# Predictions of a model fitted to DFT for real and hypothetical materials (not calculations)

Li-Al-O glass (cation ratio Li:Al = 80:20) by ML-r²SCAN+rVV10 (remark: a learned potential made the glass) → formation energy per atom -2.5 eV/atom
niobium lanthanum hafnium oxide glass (Nb<sub>0.4</sub>La<sub>0.35</sub>Hf<sub>0.25</sub>O<sub>2.025</sub>) by ML-r²SCAN+rVV10 (remark: a learned potential made the glass) → formation energy per atom -3.4 eV/atom
AlSiON glass (36.8 at.% Al, 6 at.% Si, 37.2 at.% O and 20 at.% N) by ML-r²SCAN+rVV10 (remark: a learned potential made the glass) → formation energy per atom -2.5 eV/atom
HfBBiON glass (21 at.% Hf, 9.7 at.% B, 6.7 at.% Bi, 54.4 at.% O and 8.1 at.% N) by ML-r²SCAN+rVV10 (remark: a learned potential made the glass) → formation energy per atom -2.8 eV/atom
Al-Ga-Ti-O glass (cation ratio Al:Ga:Ti = 76:16:8) by ML-r²SCAN+rVV10 (remark: a learned potential made the glass) → formation energy per atom -3.0 eV/atom
silicon magnesium titanium oxide glass (Si<sub>0.75</sub>Mg<sub>0.18</sub>Ti<sub>0.07</sub>O<sub>1.82</sub>) by ML-r²SCAN+rVV10 (remark: a learned potential made the glass) → formation energy per atom -3.0 eV/atom
Si-In glass (9 at.% In, balance Si) by ML-r²SCAN+rVV10 (remark: a learned potential made the glass) → formation energy per atom 0.2 eV/atom
Se-Te-As glass (19 at.% Te and 12 at.% As, balance Se) by ML-r²SCAN+rVV10 (remark: a learned potential made the glass) → formation energy per atom 0.1 eV/atom
amorphous Zr60N25Ta11B4 by ML-r2SCAN (remark: a learned potential made the glass) → formation energy per atom -0.8 eV/atom
amorphous Ta84B8Si8 by ML-r2SCAN (remark: a learned potential made the glass) → formation energy per atom 0.0 eV/atom
amorphous Mg42Al35Si15Hf8 oxynitride with 18% N by ML-r²SCAN+rVV10 (remark: a learned potential made the glass) → formation energy per atom -2.8 eV/atom
amorphous Ga89Al6Si5 oxide by ML-r²SCAN+rVV10 (remark: a learned potential made the glass) → formation energy per atom -2.1 eV/atom
AlBaON glass (39.8 at.% Al, 4.9 at.% Ba, 36.5 at.% O and 18.8 at.% N) by ML-r²SCAN+rVV10 (remark: a learned potential made the glass) → formation energy per atom -2.5 eV/atom
lutetium aluminum tin oxide glass (Lu<sub>0.71</sub>Al<sub>0.22</sub>Sn<sub>0.07</sub>O<sub>1.535</sub>) by ML-r²SCAN+rVV10 (remark: a learned potential made the glass) → formation energy per atom -3.5 eV/atom
silicon phosphorus calcium oxide glass (Si<sub>0.69</sub>P<sub>0.24</sub>Ca<sub>0.07</sub>O<sub>2.05</sub>) by ML-r²SCAN+rVV10 (remark: a learned potential made the glass) → formation energy per atom -2.8 eV/atom
amorphous Al73B27 oxide by ML-r²SCAN+rVV10 (remark: a learned potential made the glass) → formation energy per atom -3.0 eV/atom
ZnBaON glass (53.1 at.% Zn, 5.2 at.% Ba, 8.3 at.% O and 33.3 at.% N) by ML-r²SCAN+rVV10 (remark: a learned potential made the glass) → formation energy per atom -0.5 eV/atom
silicon phosphorus titanium oxide glass (Si<sub>0.51</sub>P<sub>0.27</sub>Ti<sub>0.22</sub>O<sub>2.135</sub>) by ML-r²SCAN+rVV10 (remark: a learned potential made the glass) → formation energy per atom -2.8 eV/atom
silicon tellurium zinc oxide glass (Si<sub>0.4</sub>Te<sub>0.37</sub>Zn<sub>0.23</sub>O<sub>1.77</sub>) by ML-r²SCAN+rVV10 (remark: a learned potential made the glass) → formation energy per atom -2.0 eV/atom
Ba-P-La-O glass (cation ratio Ba:P:La = 92:4:4) by ML-r²SCAN+rVV10 (remark: a learned potential made the glass) → formation energy per atom -2.8 eV/atom
Te-Se-Ge glass (38 at.% Se and 16 at.% Ge, balance Te) by ML-r²SCAN+rVV10 (remark: a learned potential made the glass) → formation energy per atom 0.0 eV/atom
zinc hafnium magnesium oxide glass (Zn<sub>0.69</sub>Hf<sub>0.23</sub>Mg<sub>0.08</sub>O<sub>1.23</sub>) by ML-r²SCAN+rVV10 (remark: a learned potential made the glass) → formation energy per atom -2.3 eV/atom
In-Se-Te glass (34 at.% Se and 22 at.% Te, balance In) by ML-r²SCAN+rVV10 (remark: a learned potential made the glass) → formation energy per atom -0.4 eV/atom
Zr-Nb-B glass (23 at.% Nb and 22 at.% B, balance Zr) by ML-r2SCAN (remark: a learned potential made the glass) → formation energy per atom -0.1 eV/atom
titanium zinc barium tantalum oxide glass (Ti<sub>0.52</sub>Zn<sub>0.23</sub>Ba<sub>0.17</sub>Ta<sub>0.08</sub>O<sub>1.64</sub>) by ML-r²SCAN+rVV10 (remark: a learned potential made the glass) → formation energy per atom -3.0 eV/atom
Al-N-C glass (28 at.% N and 27 at.% C, balance Al, 2.160 g/cc) by ML-r²SCAN+rVV10 (remark: a learned potential made the glass) → formation energy per atom -0.6 eV/atom
Ge-Ga-Si-Se glass (20 at.% Ga, 18 at.% Si and 15 at.% Se, balance Ge) by ML-r²SCAN+rVV10 (remark: a learned potential made the glass) → formation energy per atom 0.0 eV/atom
amorphous Al41Te37Si22 oxynitride with 24% N by ML-r²SCAN+rVV10 (remark: a learned potential made the glass) → formation energy per atom -2.0 eV/atom
HfLaAlON glass (19.4 at.% Hf, 10.8 at.% La, 8.5 at.% Al, 48.4 at.% O and 12.9 at.% N) by ML-r²SCAN+rVV10 (remark: a learned potential made the glass) → formation energy per atom -3.2 eV/atom
tantalum silicon hafnium oxide glass (Ta<sub>0.73</sub>Si<sub>0.15</sub>Hf<sub>0.12</sub>O<sub>2.365</sub>) by ML-r²SCAN+rVV10 (remark: a learned potential made the glass) → formation energy per atom -3.1 eV/atom
AlHfON glass (22 at.% Al, 18.7 at.% Hf, 37.4 at.% O and 22 at.% N) by ML-r²SCAN+rVV10 (remark: a learned potential made the glass) → formation energy per atom -2.7 eV/atom
W-La-Cu glass (26 at.% La and 10 at.% Cu, balance W) by ML-r2SCAN (remark: a learned potential made the glass) → formation energy per atom 0.4 eV/atom